Within ML-r²SCAN+rVV10, diplatinum silicide (112) covered by lead(111) (remark: this method failed a lab check) is found to have a work of separation of 1.73 J/m².
Within ML-r²SCAN+rVV10, the orthorhombic Ca$_{2}$Sb$_{3}$(001) surface (space group #52) is found to have a work function of 3.41 eV.
Within ML-r²SCAN+rVV10, a-GeAsS (atomic ratio Ge:As:S = 7:22:71) (remark: a learned potential made the glass) is found to have a Young's modulus of 12.5 GPa.
Within ML-DFT (r2SCAN), AlGaSb$_{2}$(110) covered by lanthanum is found to have an interface energy of -2.99 J/m².
Within ML-DFT (r2SCAN), O in Rh at 800 K is found to have a free energy of segregation to grain boundaries of -1.13 eV.
Within ML-r²SCAN with HSE06 band edges, AlGaN$_{2}$(10$\bar{1}$0) covered by ScIn$_{3}$ (remark: this method failed a lab check) is found to have an electron barrier of 1.44 eV.
Ba6MgGe5 (space group Cmmm) was studied in ML-DFT (r2SCAN), where its estimated band gap equals 0.00 eV.
Within ML-DFT (r2SCAN), amorphous Al53Mg27As20 oxide (remark: a learned potential made the glass) is found to have a formation energy of -2.83 eV/atom.